amorphous PrYO3 on GaN by ML-r²SCAN with hybrid band edges (remark: a learned potential made the glass; this method failed a lab check; 4f levels left out) => conduction band offset E_c(PrYO₃) − E_c(GaN) 1.44 eV
triclinic C₂₂H₁₄O (P1̄), point defect B_O by ML-DFT-HSE06 (remark: further charges may be stable) => transition level ε(−1/0) measured from the VBM 2.46 eV
InAlTe3 (Cc) by ML-r²SCAN and r²SCAN+rVV10 => static relative permittivity 11.5
gamma-Mg₂SiO₄, (100) surface plane, from the bulk band edges by ML-DFT-HSE06 => valence band maximum below the vacuum level 9.93 eV
orthorhombic CeRuB₂ (Pnma), (101) surface plane by ML-DFT-r2SCAN => workfunction 2.31 eV
orthorhombic Ni₃MnFe₂O₈ (Imma), (110) surface plane by ML-r²SCAN+U => specific surface energy 1.57 J m⁻²
Ga3YO6 (P21/m) by ML-DFT-r2SCAN => shear modulus 75 GPa
SiAs (Cmc21), interstitial Ni by an ML model of the study of a defect (r²SCAN, against HSE06's band edges) (remark: further charges may be stable) => E_form (mid-gap Fermi level, growth conditions favoring the defect) 1.44 eV
orthorhombic BaMg₅Al₂B₂N₈ (Pna2₁) by ML-r²SCAN+rVV10 => shear modulus 67 GPa
ZrSiS–ML SnSe₂ interface by ML-r²SCAN+rVV10 => rigid work of separation 0.26 J m⁻²
tetragonal Li₂HfPt₂Ag (P4/mmm) by ML-DFT-r2SCAN => electrical resistivity at 300 K 8.9 μΩ cm
rhombohedral LiDySe₂ (R3̄m) by ML-r²SCAN+rVV10 => shear modulus 29.5 GPa
tetragonal Ca₂ScAu₇Si₃ (I4̄m2) by ML-DFT-r2SCAN => plasma frequency 3.41 eV
hexagonal Ca₂Ge (P6̄2m) by ML-DFT-r2SCAN => compression modulus 39.5 GPa
rhombohedral RbRhO₂ (R3̄m), point defect Er_Rb, defect formation energy minimized over growth conditions by ML-r²SCAN with HSE06 band edges (remark: further charges may be stable) => defect formation energy E^f for a mid-gap Fermi level 4.01 eV
interface of β-AlIn₀.₂₅Ga₀.₇₅O₃ with β-Al₁.₂₅In₀.₅Ga₀.₂₅O₃, (001) orientation, at the in-plane lattice constant of β-Ga₂O₃ by an ML model of a dielectric-dependent hybrid with spin–orbit coupling (remark: this method failed a lab check) => conduction band offset E_c(β-Al₁.₂₅In₀.₅Ga₀.₂₅O₃) − E_c(β-AlIn₀.₂₅Ga₀.₇₅O₃) -0.09 eV
AlCu3Se4 (I-42m), (110) surface by an ML model of the study of adsorption in HSE06 (starting from r²SCAN's structures) => energy of hydrogen adsorption with the Heyd–Scuseria–Ernzerhof (HSE06) functional -0.50 eV
ZrRu on AlN(000-1) by ML-DFT-r2SCAN => interfacial energy per unit area (γ_int) 2.47 J m⁻²
monoclinic RaBa(O₂)₂ (P2₁/m) by ML-DFT-r2SCAN => formation energy -2.02 eV atom⁻¹
hexagonal VMnGaC (P6₃mc) by ML-DFT-r2SCAN => predicted electronic band gap 0.00 eV
crystalline NbZrN₂ on amorphous ZrO₂ by ML-DFT-r2SCAN (remark: a learned potential made the glass; this method failed a lab check) => gate electrode EWF 3.52 eV
amorphous 77.5SiO₂–12.4Al₂O₃–10.1TiO₂ (mol%) by ML-r²SCAN with HSE06's shift (remark: a learned potential made the glass; this method failed a lab check) => predicted optical gap E_opt from Tauc extrapolation 4.64 eV
interface of β-(Al₀.₇₅In₀.₂₅)₂O₃ with β-(Al₀.₃₇₅Ga₀.₆₂₅)₂O₃, (001) orientation, at the in-plane lattice constant of β-Al₀.₇₅In₀.₅Ga₀.₇₅O₃ by an ML model of a dielectric-dependent hybrid with spin–orbit coupling (remark: this method failed a lab check) => valence band offset E_v(β-Al₁.₅In₀.₅O₃) − E_v(β-Al₀.₇₅Ga₁.₂₅O₃) -0.27 eV
amorphous SiO₂/HfO₂ gate stack with 75% Nb–25% Be oxide dipole layer by ML-DFT-r2SCAN (remark: a learned potential made the glass; this method failed a lab check; the HfO2 is largely crystalline) => threshold voltage shift -0.119 V